Surrogate-model predictions

α-GaN, Ge on Ga's site next to Na on Ga's site by ML-HSE06 → neutral complex dissociation energy 3.3 eV
α-quartz SiO2 [P3221], Sb on Si's site next to Sn on Si's site by ML-HSE06 → binding energy evaluated at the conduction band's bottom -0.95 eV
4H-SiC, single Sc atom replacing Si paired with the N_i defect at nearest-neighbour distance by ML-estimated HSE06 → binding energy associated with Sc_Si(-1) + N_i(0) → Sc_Si–N_i(-1) 0.58 eV
diamond, single B atom replacing C and one K atom in an interstitial position side by side by surrogate HSE06 → neutral complex dissociation energy 6.54 eV
rutile TiO2, complex of Ni substituting for Ti and a N interstitial by ML-estimated HSE06 → binding energy of the +2 complex 0.6 eV
bulk 2H-WS2, W vacancy beside a Re atom occupying a W site by surrogate HSE06 → stabilization energy of the pair in Re_W(+1) + v_W(-2) → Re_W–v_W(-1) 1.18 eV
bixbyite Y2O3, Na on Y's site next to Zn on Y's site by surrogate HSE06 → defect-pair binding energy for Na_Y(0) + Zn_Y(0) → Na_Y–Zn_Y(0) 1.21 eV
w-AlN, Mg_Al-Mn_Al complex by estimated HSE06 → binding energy (attraction positive) for Mg_Al(-1) + Mn_Al(-1) → Mg_Al–Mn_Al(-2) -0.56 eV
bixbyite In2O3, P on In's site next to interstitial Na by ML-HSE06 → E_B (neutral) 0.55 eV
diamond-cubic Ge [Fd-3m], Be_Ge substitution beside substitutional B on the Ge sublattice by ML-predicted HSE06 → binding energy of the -3 complex -0.87 eV
monoclinic gallium sesquioxide, N interstitial defect complexed with a vanadium interstitial defect by estimated HSE06 → binding energy ((N_i-vanadium_i)^{•} formed from N_i′ + vanadium_i^{••}, positive = bound) 1.92 eV
ferroelectric orthorhombic HfO2, C at an O site next to W substituting for Hf by estimated HSE06 → binding energy of the -8 complex -1.02 eV
Hf0.5Zr0.5O2 in hafnia's polar orthorhombic form, with Hf and Zr in alternate (001) planes, Y on Hf's site next to interstitial Fe by ML-HSE06 → fixed-charge binding energy (q = +2) 0.67 eV
2H-MoS2 [P63/mmc], one As atom in place of a host S atom next to the F_S substitutional defect by ML-HSE06 → charge-conserving binding energy for As_S(-1) + F_S(0) → As_S–F_S(-1) 0.19 eV
3C-GaP, nearest-neighbour configuration of Sb substituting for Ga and Mg substituting for Ga by ML-HSE06 → binding energy (positive if they attract) (Mg_Ga(-1) + Sb_Ga(0) → Mg_Ga–Sb_Ga(-1)) 0.14 eV
bixbyite Sc2O3, Ag-on-Sc substitution in the first coordination shell of the Mn_Sc substitutional defect by surrogate HSE06 → binding energy for Ag_Sc(0) + Mn_Sc(+2) → Ag_Sc–Mn_Sc(+2) 0.42 eV